Compound  Symmetry  Case  Functional  Remark  Result
cubic SrN<sub>2</sub>O<sub>6</sub> (111) covered by C49 ZrSi<sub>2</sub> (021)  -  -  ML-r2SCAN+rVV10 with HSE06 band edges  this method failed a lab check  electron barrier 0.95 eV
Cu2PbGeSe4  I-42m  Ge on Pb's site, in the growth that favours it most  ML-r2SCAN with HSE06 band edges  further charges may be stable  formation energy with Fermi level in mid gap 0.44 eV
rhombohedral AuMg<sub>3</sub>Nd<sub>2</sub>Pt<sub>4</sub>Th  R-3, rhombohedral  Pt–Nd antisite pair, charge: 0  ML-r2SCAN  -  energy to exchange two nearby atoms 3.24 eV
tetragonal GeMnSr  P4/nmm, tetragonal  (001) surface plane, from the bulk band edges  ML-r2SCAN  -  ionization potential 1.97 eV
tetragonal Al<sub>2</sub>CO (aluminum monoxycarbide)  P-4m2, tetragonal  -  ML-HSE06  -  electronic permittivity 4.87
monoclinic AgBr<sub>2</sub>ClHg  P2<sub>1</sub>/m, monoclinic  -  ML-r2SCAN+rVV10  -  hole mass 2.20 m_e
La<sub>0.5</sub>Y<sub>0.5</sub>Al<sub>0.75</sub>In<sub>0.25</sub>O<sub>3</sub>/LaSc<sub>0.25</sub>Y<sub>0.75</sub>O<sub>3</sub> interface, strained to SrTiO<sub>3</sub> (001)  -  -  an ML model of a dielectric-dependent hybrid with spin–orbit coupling  this method failed a lab check  electron barrier from the first layer into the second 0.11 eV
anti-K2NiF4-type Ca<sub>4</sub>OP<sub>2</sub>  -  (101) surface plane, from the bulk band edges  ML-HSE06  -  ionization potential 2.94 eV
Ag2MgSiSe3S  Cm  -  ML-r2SCAN and r2SCAN+rVV10  -  electronic permittivity 6.05
Ta<sub>3</sub>Si/a-ZrO<sub>2</sub> interface  -  -  ML-r2SCAN  a learned potential made the glass; this method failed a lab check  effective work function 3.98 eV
triclinic Ba<sub>8</sub>F<sub>40</sub>LaRh<sub>7</sub>  P-1, triclinic  -  ML-r2SCAN  -  energy of formation -3.05 eV per atom
orthorhombic F<sub>2</sub>OSn  Pca2<sub>1</sub>, orthorhombic  -  ML-r2SCAN+rVV10  -  energy of formation -2.36 eV per atom
Mo (110)/CaF<sub>2</sub> (110) interface  -  -  ML-r2SCAN+rVV10 with HSE06 band edges  -  electron barrier 3.45 eV
hexagonal Ru (ruthenium)  P6<sub>3</sub>/mmc, hexagonal  dilute Au dopant  ML-r2SCAN  -  heat of solution from its element 1.45 eV
Ba3MgS4  Pm-3m  -  ML-r2SCAN  -  electronic permittivity by r2SCAN 4.92
rhombohedral NaLaS<sub>2</sub> (sodium lanthanum sulfide)  R-3m, rhombohedral  -  ML-r2SCAN+rVV10  -  shear modulus 26.1 GPa
orthorhombic PS<sub>6</sub>Y<sub>3</sub>  Cmc2<sub>1</sub>, orthorhombic  -  ML-r2SCAN  -  mean electron mass 1.27 electron masses
tetragonal Ga<sub>2</sub>IrPd  P4/mmm, tetragonal  (001) surface plane  ML-r2SCAN  -  work function 4.27 eV
bilayer CrCu<sub>2</sub>Se<sub>4</sub>  -  -  ML-r2SCAN+rVV10  this method failed a lab check  work of separation 0.354 J/m²
crystalline Cr<sub>3</sub>Hf/a-HfO<sub>2</sub> interface  -  -  ML-r2SCAN  a learned potential made the glass; this method failed a lab check  effective work function 3.67 eV
tetragonal Mn<sub>4</sub>O<sub>15</sub>Sr<sub>7</sub>  I4/mmm, tetragonal  -  ML-r2SCAN+U  -  estimated band gap 1.09 eV
tetragonal CdZnTe<sub>2</sub> (112) [zincblende (110)] on an orthorhombic MoO<sub>3</sub> (100) substrate  -  -  ML-r2SCAN+rVV10 with HSE06 band edges  -  valence offset (film less substrate) 3.06 eV
orthorhombic Bi<sub>3</sub>Cl<sub>4</sub>GdO<sub>4</sub>  Amm2, orthorhombic  -  ML-r2SCAN  -  energy of formation -1.97 eV per atom
orthorhombic Cu<sub>5</sub>Pd<sub>5</sub>Sm<sub>2</sub>  Cmmm, orthorhombic  (131) surface plane  ML-r2SCAN  -  surface energy 1.52 J/m²